Calculated results with some random noise added

| Formula | Symmetry | System | Method | Remark | Result |
|---|---|---|---|---|---|
| monoclinic ZrO2 | - | nearest-neighbor pair of Sc substituting for Zr and Nb in place of one Zr atom | approximate HSE06 | - | binding energy of the complex formed via Nb_Zr(-1) + Sc_Zr(-1) → Nb_Zr–Sc_Zr(-2) -0.06 eV |
| HfSiO4 | I41/amd | phosphorus replacing a silicon atom beside lanthanum replacing a hafnium atom | approximate HSE06 | - | binding energy (positive if they attract) (La_Hf(-1) + P_Si(+1) → La_Hf–P_Si(0)) 0.17 eV |
| HfZrO4 | Pc | 1NN complex of La occupying one Zr site with one La atom in place of a host Zr atom, an ordered alloy | approximate HSE06 | La_Zr–La_Zr(+1) has rearranged away from the named sites; the host may rearrange around La_Zr–La_Zr(+1); a lower state of La_Zr–La_Zr(+1) may be missing; the host may rearrange around La_Zr(+1) | pair binding energy at total charge +1 1 eV |
| α-Al2O3 | - | nearest-neighbour pair of substitutional La on the Al site and interstitial H | approximate HSE06 | the host may rearrange around La_Al–H_i(+3) | binding energy (attraction positive) for La_Al(+2) + H_i(+1) → La_Al–H_i(+3) -0.25 eV |
| wurtzite AlN | P63mc | scandium substituting for aluminum paired with a nitrogen interstitial | approximate HSE06 | - | energy released by the reaction Sc_Al(0) + N_i(+1) → Sc_Al–N_i(+1) 0.26 eV |
| zinc-blende SiGe | F-43m | substitutional As on the Si site and Ga occupying one Si site side by side, an ordered alloy | approximate HSE06 | As_Si–Ga_Si(0) can rearrange into a lower defect | neutral binding energy 0.78 eV |
| antiferrodistortive SrTiO3 | - | Nb-on-Ti substitution as a nearest neighbour of an empty Ti lattice site | approximate HSE06 | sensitive to the host's soft mode; the perfect host can distort, which the reference lacks; Nb_Ti–v_Ti can rearrange into a lower defect; v_Ti can rearrange into a lower defect | binding energy with the Fermi level at the conduction band's bottom 0.58 eV |
| monoclinic HfO2 | P21/c | nearest-neighbor pair of substitutional Sr on the Hf sublattice and Ba on the Hf site | approximate HSE06 | the host may rearrange around Ba_Hf–Sr_Hf(0); the host may rearrange around Ba_Hf(0); the host may rearrange around Sr_Hf(0) | neutral binding energy 1.5 eV |